Surrogate-model predictions

At the ML-estimated r2SCAN level, the 0 state of substitutional C on the O sublattice diffusing with a O vacancy in ZrO2 (tetragonal) shows a hopping barrier for long-range diffusion of 1.52 eV.
According to surrogate HSE06, S_C–V_C pair carrying total charge -2 in SiC [F-43m] (3C) has a long-range migration barrier of 4.33 eV.